Estimated by a model fitted to DFT

ML-predicted r2SCAN+rVV10 run on GaAs(110) [F-43m] deposited on AgAlS2(103) [I-42d] finished: interface separation energy = 0.72 J m-2